Estimates, from a fitted model

# ML-estimated bandgap [eV]; ML-estimated bulk modulus K [GPa]; ML-estimated optical dielectric constant; ML-estimated hardness [gigapascals]
Rb₀.₆Cs₁.₄Ni₃Se₄ | 0.93, 22.8, 6.1, 1.73
La0.3Nd0.7ErS3 | 2.20, 79, 6.6, 3.23
Ag2.45Na0.55YCl6 | 4.12, 26.9, 3.3, 0.65
La₀.₂₅Sc₀.₇₅RhO₃ | 1.66, 201, 7.1, 13.2
C2/m FeCl | 2.77, 32.9, 4.0, 1.42
CsMn0.95Mg0.05P | 1.08, 23.8, 7.7, 2.59
Cd0.45Mg2.55Bi4S9 | 1.37, 42.4, 9, 1.46
I-4 TiZn₂SiAs₄ | 1.09, 68, 11, 6.7